A fitted model's guesses for possibly hypothetical materials:

We ran ML-HSE06+SOC on the SiGe (40.625% Ge)/Si0.21875Ge0.6875Sn0.09375 interface, strained to Ge (110) (remark: this method failed a lab check) and found that its valence band discontinuity ΔE_v (positive if higher in Si0.59375Ge0.40625) is -0.36 eV. We ran ML-r2SCAN on a-SiO2-La2O3-TiO2 (24.2 mol% La2O3 and 13.7 mol% TiO2, balance SiO2) (remark: a learned potential made the glass) and found that its predicted E_g (with band tails) is 3.62 eV. When the (010) Ba3SrTi2Ni2O12 surface (P-1, No. 2) (from the bulk band edges) is calculated with ML-r²SCAN+U, the ionisation energy is 5.62 eV. When ErGa3Si2 (Pm) is calculated with ML-HSE06 (remark: 4f levels left out), the predicted band gap E_g is 0.00 eV. When BeTe (001) contacted by YSi is calculated with ML-r2SCAN, the interfacial energy γ is -0.27 J/m^2. When a silicon substitutional on nitrogen (SiN) in Zn2AlO2N (Cmc2_1, No. 36) is calculated with ML-r²SCAN with HSE06 band edges (remark: further charges may be stable), the (0/1-) thermodynamic transition level above the valence band edge is 2.80 eV. We ran ML-r²SCAN with HSE06 band edges on Si (111) contacted by ScZn (remark: this method failed a lab check) and found that its n-SBH is 0.18 eV. We ran ML-r2SCAN on Y2PdPtMg4 (Amm2, No. 38) and found that its predicted band gap E_g is 0.00 eV.